Machine-learning estimates, not calculations

| Crystal | Symmetry | Case | Theory | Result |
|---|---|---|---|---|
| HfO4Zr | Pc, No. 7 | lithium–phosphorus defect pair (Li_Zr–P_O), an ordered alloy | ML-HSE06 | binding energy (Li_Zr (q = -3) + P_O (q = -1) -> (Li_Zr–P_O) (q = -4), isolated defects minus complex) -0.26 eV |
| quartz-type GeO2 | - | potassium–zinc defect pair (K_Ge–Zn_Ge) | ML-HSE06 | binding energy (neutral pair from neutral constituents, isolated defects minus complex) 2.77 eV |
| 4H-CSi | - | carbon–tellurium defect pair (C_Si–Te_C) | surrogate HSE06 | binding energy (p-type limit, E_F = E_v, isolated defects minus complex) 1.45 eV |
| sinoite (N2OSi2) | - | sulfur–vacancy defect pair (S_N–Va_Si) | ML-estimated HSE06 | binding energy (S_N (q = +1) + Va_Si (q = 0) -> (S_N–Va_Si) (q = +1), isolated defects minus complex) 3.03 eV |
| cubic Y2O3 | Ia-3 | Cu on Y's site next to Si on Y's site | estimated HSE06 | binding energy (Cu_Y (q = -1) + Si_Y (q = +1) -> (Cu_Y–Si_Y) (q = 0), isolated defects minus complex) 1.04 eV |
| baddeleyite-type HfO2 | - | lutetium–potassium defect pair (Lu_Hf–K_i) | estimated HSE06 | binding energy (Lu_Hf (q = -1) + K_i (q = +1) -> (Lu_Hf–K_i) (q = 0), isolated defects minus complex) 0.35 eV |
| 2H-WS2 | P63/mmc | Cl on S's site next to Ti on W's site | ML-estimated HSE06 | binding energy (p-type limit, E_F = E_v, isolated defects minus complex) 0.92 eV |
| m-O2Zr | - | barium–tin defect pair (Ba_Zr–Sn_Zr) | surrogate HSE06 | binding energy (neutral pair from neutral constituents, isolated defects minus complex) 0.69 eV |
| zinc-blende GaP | F-43m, No. 216 | sulfur–selenium defect pair (S_P–Se_P) | estimated HSE06 | binding energy (S_P (q = +1) + Se_P (q = +1) -> (S_P–Se_P) (q = +2), isolated defects minus complex) -0.34 eV |
| diamond cubic Si | - | sulfur on a lattice site next to an interstitial vanadium atom | surrogate HSE06 | binding energy (neutral pair from neutral constituents, isolated defects minus complex) 1.65 eV |
| wurtzite AlN | P63mc | O on N's site next to interstitial Li | ML-estimated HSE06 | binding energy (O_N (q = -1) + Li_i (q = +1) -> (O_N–Li_i) (q = 0), isolated defects minus complex) 1.38 eV |
| zinc-blende InP | F-43m | Y on In's site next to a vacancy of P | ML-predicted HSE06 | binding energy (Y_In (q = 0) + Va_P (q = -1) -> (Y_In–Va_P) (q = -1), isolated defects minus complex) 0.31 eV |